Machine-learning estimates, not calculations

## film of Pm-3m LaSn3(110) on P2_1/m TaSe3(001)
ML-r²SCAN+rVV10 results
work of separation W_sep: 1.1 J/m2

## Pna21 BiInO3(110) on Pnma Sr2Sn(001)
ML-r²SCAN+rVV10 results
work of separation W_sep: 1.7 J/m2

## film of Fm-3m Al(111) on Fm-3m Ac(100)
ML-r²SCAN+rVV10 results
work of separation W_sep: 1.9 J/m2

## film of P4_2/nmc HgI2(001) on F-43m TmNiSb(100)
ML-r²SCAN+rVV10 results
work of separation W_sep: 1.2 J/m2